La2Sc2CrRhO (P4/mmm, #123) by ML-DFT-r2SCAN -> bulk modulus B 79 GPa
TiVRuIn (F-43m, #216) by ML-DFT-r2SCAN -> bulk modulus B 161 GPa
SrNiCuCo (R3m, #160) by ML-DFT-r2SCAN -> bulk modulus B 70 GPa
VSrP (Pnma, #62) by ML-DFT-r2SCAN -> bulk modulus B 46 GPa
Ca3FeAs2RhS3O12 (Cc, #9) by ML-r2SCAN+rVV10 -> bulk modulus B 58 GPa
Co4Sn5 (C2/m, #12) by ML-DFT-r2SCAN -> bulk modulus B 97 GPa
TmNi2Ga3 (P6/mmm) by ML-DFT-r2SCAN -> bulk modulus B 130 GPa
PbMnS3 (Cmc21, #36) by ML-DFT-r2SCAN -> bulk modulus B 37 GPa
Tl2HfS2 (R-3m, #166) by ML-DFT-r2SCAN -> bulk modulus B 41 GPa
SrGaGe (P63/mmc, #194) by ML-DFT-r2SCAN -> bulk modulus B 49 GPa
ordered Mg0.75Cd0.25ClF (Pmc21, #26) by ML-DFT-r2SCAN -> bulk modulus B 46 GPa
Ca6Ta9V3Pd2 (C2, #5) by ML-r2SCAN+rVV10 -> bulk modulus B 73 GPa